{"compound": "amorphous Zn81Al19 oxide", "method": "ML-r2SCAN+rVV10", "remark": "a learned potential made the glass", "density [g/cm³]": 4.96}